Estimates, from a fitted model

For each compound: ML-estimated Debye characteristic temperature [kelvin]; ML-estimated atomic volume [Å³]; ML-estimated thermal conductivity [W/(m K)]
In7Pt2V: 210 21.1 9.4
GeNiW: 340 13.30 6.7
MoPtAl: 340 14.91 13.5
Mn2Sr2NaN3: 350 16.15 3.21
LiAl2Ni: 530 12.60 98
Al9Zr2Ba: 440 19.83 22.5
CaRuY4: 230 30.0 1.22
MgB2Pd2: 380 11.71 29.0
Sr2Sb2Mn3: 240 26.0 2.22
Ga4EuCo (Cmcm): 280 17.86 14.9
Ba0.3Sr0.7Pb3: 130 31.7 13.6
MnGe3Mo4: 450 14.69 8.7
Rh20Sr3As6: 280 15.96 10.7
Fe2.64GeTe1.6S0.4: 230 18.12 3.46
Li0.41GaAg0.59Se2: 220 23.8 0.97
AsRhS: 430 16.09 14.2